Formula & Method & Remark & Interfacial work of separation [J m⁻²] \\
\hline
cubic ZnS (110) with a SrMg$_{2}$Sb$_{2}$ (0001) overlayer & ML-r2SCAN+rVV10 & this method failed a lab check & 0.60 \\
AlInAs$_{2}$ (112) [zincblende (110)] with a Pt (110) overlayer & ML-r2SCAN+rVV10 & this method failed a lab check & 3.19 \\
W$_{2}$C (010) with a RbCl (100) overlayer & ML-r2SCAN+rVV10 & this method failed a lab check & 0.81 \\
InSiTe$_{3}$ (0001) with a Ti (0001) overlayer & ML-r2SCAN+rVV10 & this method failed a lab check & 2.46 \\